At the ML-r2SCAN+rVV10 level, trigonal Ca₁₂Te₃Se₈S (space group P3̄m1, no. 164) (for T = 300 K) shows an isotopically pure lattice thermal conductivity of 6.0 W m-1 K-1.
According to ML-r2SCAN, monoclinic C₁₄H₉BrN₂ (space group P2₁, no. 4) has an average lattice thermal conductivity κ_L at 300 K without isotope scattering (Boltzmann transport equation, r2SCAN) of 1.34 W m-1 K-1.
According to ML-r2SCAN+rVV10, tetragonal PbSnTe₂ (space group P4/m, no. 83) (temperature: 300) has an average lattice thermal conductivity κ_L at 300 K without isotope scattering (Boltzmann transport equation, r2SCAN) of 0.63 W m-1 K-1.
At the ML-r2SCAN level, cubic MoTeBr (space group F4̄3m, no. 216) (temperature: 300) shows an average lattice thermal conductivity κ_L at 300 K without isotope scattering (Boltzmann transport equation, r2SCAN) of 4.6 W m-1 K-1.
According to ML-r2SCAN+U, tetragonal ZnV₂O₄ (space group I4₁/a, no. 88) (for T = 300 K) has an isotopically pure lattice thermal conductivity of 29.2 W m-1 K-1.
At the ML-r2SCAN level, Na2Sc2ZrS6 (space group C2/m) (at 300 K) shows an isotopically pure lattice thermal conductivity of 2.92 W m-1 K-1.
At the ML-r2SCAN+rVV10 level, trigonal Pr₃TlTeS₄ (space group P3̄, no. 147) (temperature: 300) shows an average lattice thermal conductivity κ_L at 300 K without isotope scattering (Boltzmann transport equation, r2SCAN) of 0.94 W m-1 K-1.
At the ML-r2SCAN+U level, rhombohedral RaCa₂P₂S₆O₂ (space group R3̄, no. 148) (for T = 300 K) shows an isotopically pure lattice thermal conductivity of 0.79 W m-1 K-1.
According to ML-r2SCAN+rVV10, orthorhombic LaSiAsP₂ (space group Pna2₁, no. 33) has an average lattice thermal conductivity κ_L at 300 K without isotope scattering (Boltzmann transport equation, r2SCAN) of 4.4 W m-1 K-1.
According to ML-r2SCAN, rhombohedral AgLuS₂ (space group R3̄m, no. 166) (for T = 300 K) has an isotopically pure lattice thermal conductivity of 1.85 W m-1 K-1.
At the ML-r2SCAN level, AlGa2AgGeS6 (space group Ima2) (temperature: 300) shows an average lattice thermal conductivity κ_L at 300 K without isotope scattering (Boltzmann transport equation, r2SCAN) of 1.14 W m-1 K-1.
According to ML-r2SCAN, MgAlCrSe4 (space group Pnnm) (at 300 K) has an isotopically pure lattice thermal conductivity of 7.4 W m-1 K-1.
According to ML-r2SCAN, Mg2ScCr3Se8 (space group R-3m) (at 300 K) has an isotopically pure lattice thermal conductivity of 10.0 W m-1 K-1.
According to ML-r2SCAN+rVV10, monoclinic NaAlP (space group C2/m, no. 12) has an average lattice thermal conductivity κ_L at 300 K without isotope scattering (Boltzmann transport equation, r2SCAN) of 5.9 W m-1 K-1.
According to ML-r2SCAN+U, triclinic CuNi₉O₁₀ (space group P1̄, no. 2) (for T = 300 K) has an isotopically pure lattice thermal conductivity of 13.9 W m-1 K-1.
According to ML-r2SCAN, CsMnIrH6 (space group Pm) (at 300 K) has an isotopically pure lattice thermal conductivity of 1.82 W m-1 K-1.
According to ML-r2SCAN+rVV10, monoclinic Ca₄Ta₂O₉ (space group P2₁, no. 4) (for T = 300 K) has an isotopically pure lattice thermal conductivity of 2.43 W m-1 K-1.
At the ML-r2SCAN level, monoclinic indium monosulfide (space group P2/m, no. 10) (temperature: 300) shows an average lattice thermal conductivity κ_L at 300 K without isotope scattering (Boltzmann transport equation, r2SCAN) of 5.4 W m-1 K-1.
At the ML-r2SCAN+rVV10 level, tetragonal Cs₂Ge₂Bi₂Sb₂S₁₃ (space group P4/m, no. 83) (for T = 300 K) shows an isotopically pure lattice thermal conductivity of 0.49 W m-1 K-1.
At the ML-r2SCAN+rVV10 level, HfMg5NiSe3S5 (space group R-3m) (at 300 K) shows an isotopically pure lattice thermal conductivity of 4.1 W m-1 K-1.
According to ML-r2SCAN, tetragonal K₂Cd₄InTe₈As (space group I4̄2m, no. 121) has an average lattice thermal conductivity κ_L at 300 K without isotope scattering (Boltzmann transport equation, r2SCAN) of 0.49 W m-1 K-1.
At the ML-r2SCAN level, Sr3As2S6 (space group P21/c) shows an average lattice thermal conductivity κ_L at 300 K without isotope scattering (Boltzmann transport equation, r2SCAN) of 0.85 W m-1 K-1.
According to ML-r2SCAN, Cu2ZnO3 (space group P212121) has an average lattice thermal conductivity κ_L at 300 K without isotope scattering (Boltzmann transport equation, r2SCAN) of 9.4 W m-1 K-1.
At the ML-r2SCAN+rVV10 level, monoclinic Na(OH)Zn (space group P2₁/c, no. 14) (for T = 300 K) shows an isotopically pure lattice thermal conductivity of 2.81 W m-1 K-1.